Surrogate-model predictions for possibly hypothetical materials:

At the ML-r²SCAN with HSE06 band edges level, Cl incorporated on the O sublattice in TiO2 (titanium oxide) [Pbcn] (growth conditions giving the lowest defect formation energy) (remark: further charges may be stable) shows a ΔHf (EF = E_VBM + Eg/2) of 0.7 eV.
According to ML-r²SCAN, Ba2Pt4AuSi3 [P-4m2] has a plasma energy of 4.4 eV.
According to ML-HSE06 on a learned potential's paths, Ca vacancy diffusion in Ca2SnS4 (calcium tin sulfide) [Imma] (ion charge: 2, path: the easiest) has a migration energy of 0.6 eV.
At the ML-HSE06 level, a Se-on-Al antisite defect in Al2Se3 (aluminum selenide) [Cc] (remark: further charges may be stable) shows a (+/0) level relative to the valence band maximum of 0.5 eV.